Learned estimates of DFT results for possibly hypothetical materials (not simulated directly):

TlBrF₂ (R3̄m), (0001) surface
functional: ML-DFT-r2SCAN
valence band maximum below the vacuum level: 8.23 eV

FrAuSe₂ (P4/mbm), (210) surface
functional: ML-r2SCAN+rVV10
valence band maximum below the vacuum level: 4.57 eV

Ba₂PdGa₂Si₃S₁₂ (I4/mcm), (100) surface
functional: ML-DFT-r2SCAN
valence band maximum below the vacuum level: 5.84 eV

Fr4W3O9 (C2), (10-1) surface
functional: ML-DFT-r2SCAN
valence band maximum below the vacuum level: 2.27 eV

Sr₃Li₂Lu₂Se₂S₆ (P2₁/c), (102̄) surface
functional: ML-DFT-r2SCAN
valence band maximum below the vacuum level: 4.47 eV

Sr₂Ge₃O₈ (C2/m), (201̄) surface
functional: ML-DFT-r2SCAN
valence band maximum below the vacuum level: 6.02 eV

Sb₂O₅ (Pmmn), (001) surface
functional: ML-r2SCAN+rVV10
valence band maximum below the vacuum level: 8.43 eV

K3Ca2SbO6 (C2/m), (100) surface
functional: ML-DFT-r2SCAN
valence band maximum below the vacuum level: 3.39 eV

tetragonal Rb₂KScF₆, (210) surface
functional: ML-DFT-r2SCAN
valence band maximum below the vacuum level: 7.49 eV

SrLa₃YIn₃CoTe₁₀ (Pnma), (100) surface
functional: ML-DFT-r2SCAN
valence band maximum below the vacuum level: 4.50 eV

K₂SnSe₃ (P1̄), (101) surface
functional: ML-DFT-r2SCAN
valence band maximum below the vacuum level: 5.10 eV

InAl₄N₅ (I4̄), (101) surface
functional: ML-DFT-r2SCAN
valence band maximum below the vacuum level: 5.43 eV

InGaS₂ (Pmn2₁), (010) surface
functional: ML-r2SCAN+rVV10
valence band maximum below the vacuum level: 6.25 eV

Cd4Al6Se12Te (I-43m), (110) surface
functional: ML-DFT-r2SCAN
valence band maximum below the vacuum level: 5.98 eV

Li₂FeF₄ (P4/mmm), (110) surface
functional: ML-DFT-r2SCAN
valence band maximum below the vacuum level: 3.58 eV

V₂S₅ (Pnma), (001) surface
functional: ML-r2SCAN+D4
valence band maximum below the vacuum level: 5.82 eV

RbKCuVTe₄ (P2/c), (101̄) surface
functional: ML-DFT-r2SCAN
valence band maximum below the vacuum level: 4.05 eV

Mg₅SiAs₂ (R3̄m), (0001) surface
functional: ML-DFT-r2SCAN
valence band maximum below the vacuum level: 3.55 eV

YGaTeO₆ (P3̄1c), (21̄1̄2) surface
functional: ML-DFT-r2SCAN
valence band maximum below the vacuum level: 6.71 eV

CsBO2 (I4/mcm), (112) surface
functional: ML-DFT-r2SCAN
valence band maximum below the vacuum level: 4.32 eV

InAl₃P₄ (P4̄3m), (211) surface
functional: ML-DFT-r2SCAN
valence band maximum below the vacuum level: 5.70 eV

ZnGa4O7 (C2/c), (100) surface
functional: ML-DFT-r2SCAN
valence band maximum below the vacuum level: 7.06 eV

CsIn₄CP₃ (P6₃/mmc), (101̄0) surface
functional: ML-DFT-r2SCAN
valence band maximum below the vacuum level: 3.92 eV

Rb₂AgVSe₄ (Fddd), (110) surface
functional: ML-r2SCAN+rVV10
valence band maximum below the vacuum level: 4.36 eV